Surrogate-model predictions (not calculations):

With ML-DFT (r2SCAN), we obtain for IrSbTe4 (space group Cmc21, #36) a Drude plasma frequency of 1.04 eV. With ML-DFT (r2SCAN), we obtain for Hf3Zr2VN6 (space group C2/m) a Drude plasma frequency of 3.69 eV. Calculations on RhPt6Al (space group P4/mmm) with ML-DFT (r2SCAN) yield a Drude plasma frequency of 4.81 eV. With ML-DFT (r2SCAN), we obtain for SrPdIn3 (space group I4mm, #107) a Drude plasma frequency of 5.64 eV. With ML-DFT (r2SCAN), we obtain for Sc4OTi3 (space group Pm-3m, #221) a Drude plasma frequency calculated with r2SCAN of 2.07 eV. Calculations on ScPtCu (space group Cmcm, #63) with ML-DFT (r2SCAN) yield a Drude plasma frequency of 4.54 eV. Calculations on YCo6As4 (space group P-6m2) with ML-DFT (r2SCAN) yield a Drude plasma frequency of 1.61 eV. Calculations on Rh4SnSb (space group P21/m) with ML-DFT (r2SCAN) yield a Drude plasma frequency of 2.93 eV. Calculations on Al2Co2Si (space group Cmmm) with ML-DFT (r2SCAN) yield a Drude plasma frequency of 4.83 eV. With ML-DFT (r2SCAN), we obtain for Sc2Nb4B3N3 (space group C2/c, #15) a Drude plasma frequency of 2.91 eV. Calculations on Mn2Ga2Si (space group P-3m1, #164) with ML-DFT (r2SCAN) yield a Drude plasma frequency of 4.47 eV. Calculations on Dy2CoSi2 (space group C2/m, #12) with ML-DFT (r2SCAN) yield a Drude plasma frequency of 1.94 eV.